Estimates for ideal, clean interfaces

## tetragonal MnGa (001) on top of tetragonal TiAl3 (001)
surrogate r2SCAN+rVV10 results
work of separation: 4.27 J/m²

## orthorhombic SrN6 (011) on top of orthorhombic Ag2SeO4 (011)
surrogate r2SCAN+rVV10 results
work of separation: 0.79 J/m²

## orthorhombic CoAsS (010) on top of tetragonal LaCuOS (001)
surrogate r2SCAN+rVV10 results
work of separation: 1.21 J/m²

## cubic CoGa (110) on top of cubic SrTiO3 (100)
surrogate r2SCAN+rVV10 results
remark: this method failed a lab check: work of separation
work of separation: 1.19 J/m²

## cubic BaS (100) on top of cubic NaCl (100)
surrogate r2SCAN+rVV10 results
work of separation: 0.29 J/m²

## hexagonal WS2 (0001) on top of cubic GaP (110)
surrogate r2SCAN+rVV10 results
work of separation: 0.26 J/m²

## hexagonal Zr (10-11) on top of rhombohedral Sr3V2O8 (0001)
surrogate r2SCAN+rVV10 results
remark: this method failed a lab check: work of separation
work of separation: 1.37 J/m²

## trigonal Zr5Te6 (11-20) on top of cubic Li (110)
surrogate r2SCAN+rVV10 results
work of separation: 1.35 J/m²

## orthorhombic Ag3Sn (001) on top of orthorhombic ZrPtGe (100)
surrogate r2SCAN+rVV10 results
work of separation: 2.76 J/m²

## I-43d Cu15Si4(110) on Pm-3m TlBr(110)
surrogate r2SCAN+rVV10 results
remark: this method failed a lab check: work of separation
work of separation: 0.94 J/m²

## cubic CoSi (110) on top of cubic Pd (110)
surrogate r2SCAN+rVV10 results
work of separation: 4 J/m²

## hexagonal Be (0001) on top of cubic LaH2 (110)
surrogate r2SCAN+rVV10 results
work of separation: 1.74 J/m²

## orthorhombic SrN6 (001) on top of hexagonal GaN (0001)B
surrogate r2SCAN+rVV10 results
work of separation: 0.95 J/m²

## cubic Al (100) on top of tetragonal MgAs4 (101)
surrogate r2SCAN+rVV10 results
remark: this method failed a lab check: work of separation
work of separation: 0.86 J/m²

## P-6m2 MoC(11-20) on Pm-3n Nb3Au(111)
surrogate r2SCAN+rVV10 results
work of separation: 4.6 J/m²

## tetragonal IrO2 (100) on top of orthorhombic NbB (001)
surrogate r2SCAN+rVV10 results
work of separation: 4.98 J/m²

## tetragonal TaP (001) on top of hexagonal SrAgP (10-10)
surrogate r2SCAN+rVV10 results
remark: this method failed a lab check: work of separation
work of separation: 2.27 J/m²

## cubic ScRh3 (100) on top of cubic Ag (110)
surrogate r2SCAN+rVV10 results
work of separation: 3.14 J/m²

## cubic MgO (100) on top of tetragonal HfSiO4 (110)
surrogate r2SCAN+rVV10 results
work of separation: 0.89 J/m²

## cubic HfRu (110) on top of tetragonal FeF2 (001)
surrogate r2SCAN+rVV10 results
remark: this method failed a lab check: work of separation
work of separation: 2.65 J/m²

## orthorhombic KO (111) on top of rhombohedral ZnPtF6 (01-12)
surrogate r2SCAN+rVV10 results
work of separation: 1.08 J/m²

## hexagonal MgTe (10-10) on top of rhombohedral GaBO3 (10-14)
surrogate r2SCAN+rVV10 results
work of separation: 0.89 J/m²

## cubic ScPd3 (110) on top of tetragonal Mo5Si3 (110)
surrogate r2SCAN+rVV10 results
work of separation: 3.92 J/m²

## cubic TaC (100) on top of cubic PdSb2 (110)
surrogate r2SCAN+rVV10 results
work of separation: 1.55 J/m²

## hexagonal Zr2InN (0001) on top of tetragonal SnO2 (110)
surrogate r2SCAN+rVV10 results
remark: this method failed a lab check: work of separation
work of separation: 4.99 J/m²

## Pm-3m ScAl3(111) on Fm-3m Pb(110)
surrogate r2SCAN+rVV10 results
work of separation: 1.3 J/m²

## cubic Ra (110) on top of orthorhombic PdSi (101)
surrogate r2SCAN+rVV10 results
work of separation: 1.8 J/m²

## tetragonal PrOI (001) on top of trigonal La2O2S (0001)
surrogate r2SCAN+rVV10 results
work of separation: 0.22 J/m²

## CoAl(110) on LiCl(001) (rock salt structure)
surrogate r2SCAN+rVV10 results
remark: this method failed a lab check: a work of adhesion's change between two substrates
work of separation: 0.29 J/m²

## GaSe (0001) (P-6m2) on top of monoclinic MgGeO3 (11-1)
surrogate r2SCAN+rVV10 results
work of separation: 0.37 J/m²

## orthorhombic MoP2 (111) on top of orthorhombic Sb2Se3 (100)
surrogate r2SCAN+rVV10 results
remark: this method failed a lab check: work of separation
work of separation: 0.65 J/m²

## cubic InTe (100) on top of tetragonal V5Si3 (110)
surrogate r2SCAN+rVV10 results
work of separation: 2.2 J/m²